Neural-network predictions for possibly hypothetical materials

At the ML-r2SCAN level, Hf3B2As2P2Pd10 in P4/mbm shows a shear modulus of 51 GPa.
According to ML-r2SCAN, BaMo2O6 in R3m has a shear modulus of 60 GPa.
At the ML-r2SCAN level, the neutral N vacancy in DySc2Ni2B2N3 in I4/mmm (N-rich regime) shows a formation energy of 3.4 eV.
According to ML-r2SCAN+rVV10 with HSE06 band edges, V(110)/ML InSe (remark: this method failed a lab check) has an electron barrier of 0.9 eV.
According to ML-r2SCAN, Ba5BeHg4TeS9 in C2/c has an electron effective mass of 0.5 electron masses.
At the ML-r2SCAN level, amorphous Mg0.56Al0.31Si0.13O1.285 (remark: a learned potential made the glass) shows an estimated gap with tail states of 3.8 eV.
According to ML-r2SCAN, SmP5O14 in P2_1/c has an electronic permittivity by r2SCAN of 2.6.
According to ML-r2SCAN+rVV10, a Bi(0001)/Sb2O3(100) stack (remark: this method failed a lab check) has a work of separation of 0.2 J/m².